Properties predicted by machine learning for known or invented materials.

Crystal  Symmetry  Case  Method  Remark  Result
Ba2TlTeO7  P21  -  ML-DFT (r2SCAN)  -  effective hole mass 6.3 m0
Ga$_3$MoTi$_2$  Cmmm  -  ML-DFT (r2SCAN)  -  enthalpy of formation -0.42 eV/atom
amorphous S4Se48Te48  -  -  ML-r²SCAN+rVV10  a learned potential made the glass  Young's modulus 16.3 GPa
BaSiB$_2$Se$_6$  P1  -  ML-hybrid DFT (HSE06)  -  electronic part of the relative permittivity (ε$_{el}$) 6.22
amorphous Ga–Si–Te–Se (5 at.% Ga, 8 at.% Si, 81 at.% Te and 6 at.% Se)  -  -  ML-r²SCAN+D3  a learned potential made the glass  estimated electronic band gap ignoring tail states 0.97 eV
amorphous La69As21Zn10 oxide  -  -  ML-DFT (r2SCAN)  a learned potential made the glass  form. energy -3.09 eV/atom
Ni$_2$CoCr$_6$O$_{12}$  Cm  Cr_Co–Co_Cr double antisite, charge: 0  ML-r²SCAN+U  -  antisite pair formation energy (nearby sites) 1.11 eV
GaPtLa$_3$  Pnma  -  ML-r²SCAN+rVV10  -  modulus of elasticity in shear 16.5 GPa
Ra4HgO  P4/nmm  (102) surface  ML-DFT (r2SCAN)  -  surface formation energy 0.29 J/m^2
Cl11H8Br2  P21  -  ML-r²SCAN+rVV10  -  enthalpy of formation -0.41 eV/atom
Ga$_7$Li$_3$N$_8$ (121) surface  Pmc2$_1$  -  ML-DFT (r2SCAN)  -  ionization potential 4.89 eV
Ir(111)/Sr$_2$TiO$_4$(001) interface  -  -  ML-r²SCAN+rVV10 with HSE06 band edges  -  electron Schottky barrier 1.28 eV
RbMg$_3$AlSi$_3$O$_{12}$H$_2$  P1  -  ML-DFT (r2SCAN)  -  ε(0) 5.42
LiSrGdSe3  C2/m  -  ML-GW (G₀W₀@r²SCAN)  -  estimated VBM–CBM gap 2.89 eV
TiCu$_2$S$_3$  P1  300 K  ML-DFT (r2SCAN)  -  κ$_{lat}$ without phonon-isotope scattering 2.26 W/m-K
Cu$_3$Li$_3$Br$_2$O$_8$  I$\bar{4}$3m  -  ML-hybrid DFT (HSE06)  -  estimated VBM–CBM gap 1.36 eV
amorphous SiYTiO$_x$ (Si:Y:Ti = 84:8:8)  -  -  an ML model of a learned potential  -  density (d) 2.41 g/cm³
GaAlN2  Pna21  Al vacancy  ML-r²SCAN with HSE06 band edges  further charges may be stable  acceptor ionization energy (0/−1) 1.93 eV
Ag(111)/LiCl(100) stack  -  -  ML-r²SCAN+rVV10 with HSE06 band edges  this method failed a lab check  electron Schottky barrier 3.79 eV
largely disordered Al deposited on amorphous ZrO$_2$  -  -  ML-DFT (r2SCAN)  a learned potential made the glass; this method failed a lab check  WF_eff 3.63 eV
Cs3ZnH5  I4/mcm  Al on Zn's site  ML-hybrid DFT (HSE06)  further charges may be stable  (+1/0) defect level above the top of the valence band 3.15 eV
amorphous Ca–Ge–Si–Se (28 at.% Ca, 8 at.% Ge, 4 at.% Si and 60 at.% Se)  -  -  ML-r²SCAN+rVV10  a learned potential made the glass  energy of formation from the elements -1.00 eV/atom
Au$_2$W$_4$C$_3$ (0001) surface  P$\bar{3}$m1  -  ML-DFT (r2SCAN)  -  workfunction 4.78 eV
LaS(100)/trigonal La$_2$O$_3$(0001) stack  -  -  ML-r²SCAN+rVV10 with HSE06 band edges  this method failed a lab check  electron Schottky barrier 0.83 eV